At the ML-DFT-HSE06 level, Li2PdF4 (space group P21/c) shows a predicted band-gap energy of 3.49 eV.